ML-r2SCANh gives stannite Cu2BeSnS4 a static permittivity of 10.0.
ML-r2SCAN+rVV10 with HSE06 band edges predicts that Ge substituting for As (Ge_As) in trigonal HgAs2 (space group P-3m1, No. 164) (remark: further charges may be stable) has a transition level above valence band (0/-1) of 0.04 eV.
ML-DD-RSH-CAM predicts that N substituting for O (N_O) in monoclinic MoW2SI12O2 (space group C2, No. 5) (remark: further charges may be stable) has a transition level above valence band (0/-1) of 0.47 eV.
ML-GGA-PBEsol predicts that rhombohedral Zn3Co10Ni10B6 (space group R-3m, No. 166) has a bulk modulus of 232 GPa.
ML-r2SCAN with HSE06 band edges gives Co substituting for Mo (Co_Mo) in monoclinic ErMoO4F (space group P21/c, No. 14) (remark: further charges may be stable; 4f levels left out) a transition level above valence band (+1/0) of 1.31 eV.
ML-r²SCAN predicts that Zn in Ru at 900 K has a free energy of segregation to grain boundaries of -0.46 eV.
ML-r2SCAN+rVV10 with HSE06 band edges predicts that a film of orthorhombic CaSc2O4 (001) on orthorhombic Si2N2O (110), lattice match 3 has a valence offset (film less substrate) of -0.63 eV.
ML-r²SCAN gives orthorhombic Y3MgRhPd2Sn2 (space group Amm2, No. 38) an energy of formation of -0.89 eV/atom.
ML-r²SCAN gives tetragonal Ba14Sr9In12Ag6Rh6 (space group I-4, No. 82) a plasma frequency of 1.41 eV.
ML-HSE predicts that Cl on Se's site in CaHfTeAs2Se5 (space group P212121) (remark: further charges may be stable) has a transition level above valence band (+1/0) of 1.14 eV.
ML-r2SCAN+rVV10 predicts that monoclinic Rb4Cu4Ag4Te7Se (space group C2/m, No. 12) has a shear modulus of 12.3 GPa.
ML-r2SCAN+rVV10 gives amorphous Al46Si37Zr17 oxide (remark: a learned potential made the glass) a Young's modulus of 104 GPa.